Values estimated by a neural network for known or invented materials:

Calculations on crystalline Sc3AlN4/a-Al2O3, interfacial oxygen 2 nm⁻² with ML-r2SCAN (remark: a learned potential made the glass) yield a work of separation W_sep without relaxation of 3.53 J m-2.
Calculations on Cd in Ta at 600 K with ML-r2SCAN yield a Gibbs energy of GB segregation of -0.42 eV.
Calculations on the (001) surface of Cr3MnB4 in Pmm2 with ML-r2SCAN yield an E_surf of 2.90 J m-2.
With ML-HSE06, we obtain for perovskite DyVO3 a high-frequency dielectric constant ε_∞ of 4.69.